Estimates for ideal, clean interfaces

[ML-r²SCAN+rVV10] Pm-3m RuAl(100) on Fm-3m NbN(100): work of separation = 5.95 J/m²
[ML-r²SCAN+rVV10] cubic Pd(100)/rhombohedral Mo3Te4(10-11): work of separation = 2.03 J/m²
[ML-r²SCAN+rVV10] NiAl(110)/diamond-type C(110) (remark: this method failed its lab check): work of separation = 3.75 J/m²
[ML-r²SCAN+rVV10] Fm-3m Pb(111) on P63/m Nb3Se4(11-20): work of separation = 0.68 J/m²
[ML-r²SCAN+rVV10] cubic BaNbO3(111)/rhombohedral Sb(0001): work of separation = 1.48 J/m²
[ML-r²SCAN+rVV10] I4/mmm TiGa3(101) on P6/mmm YSi2(11-20): work of separation = 2.01 J/m²
[ML-r²SCAN+rVV10] cubic YZn(100)/trigonal BaMg2Bi2(0001) (remark: this method failed a lab check: work of separation): work of separation = 1.67 J/m²
[ML-r²SCAN+rVV10] trigonal Ag2F(01-11)/cubic Ar(100) (remark: this method failed a lab check: work of separation): work of separation = 0.15 J/m²